# Predictions of a model fitted to DFT for known or invented materials (not simulated directly)

Q: What does ML-r²SCAN+rVV10 with HSE06 band edges give for antisite Sb on the Mg sublattice in trigonal Mg₃Sb₂ (P31m) (remark: further charges may be stable)?
A: The ε(+1/0) − Ev is 0.6 eV.

Q: What does ML-r²SCAN+rVV10 give for a F4̄3m AlAs(110)/Fm3̄m Cs₂PbCl₆(110) stack (remark: this method failed a lab check)?
A: The interfacial work of separation is 1.0 J/m2.